Neither calculated nor measured, every value below is a machine-learned model's estimate of what the named method would find. Some random noise has been added.

Our estimated r²SCAN estimate of the interfacial dopant segregation energy for substitutional S at the interface between VGe₂ and SiGe(110) (remark: an idealized interface) is about -2.2 eV.
Result for the Bi(0001)-on-Sc-terminated ScB₂(0001) (aluminium diboride type) interface carrying N at a coverage of 2.00 ML (remark: not checked against measurements), estimated r²SCAN level, impurity-modified work of separation: about 0.17 J m⁻².
Method: estimated HSE; property: E_bind (neutral pair from neutral constituents, positive means attraction); structure: Br on N's site next to interstitial Al in h-BN (P63/mmc); value: 2.2 eV.
The estimated r²SCAN number for the segregation energy (energy change on moving the dopant from inside the semiconductor to its most stable interface site) of an interstitial F atom at the plane of contact between Ti₃Rh₅ and Si(110) (remark: an idealized interface) is -1.8 eV.
As for Mg on a host lattice site at the interface of WP₂ (relaxed from COD 1537273) on Si(111) (remark: an idealized interface), the segregation energy per atom (most stable interface position minus a position inside the semiconductor) with estimated r²SCAN comes out at -3.1 eV.
Evaluating the relaxed adhesion energy (work per area to split the interface, minimized over which surface keeps the impurity) for Cu(001) on W₅Si₃(101) (W5Si3 type) with B at 1/4 monolayer coverage between them (remark: not checked against measurements) with estimated r²SCAN gives about 3.23 J m⁻².
The estimated r²SCAN prediction for the segregation energy per dopant atom of S at an interstitial site sitting between the Sc film and the Si(001) surface (remark: an idealized interface) is -5.8 eV.
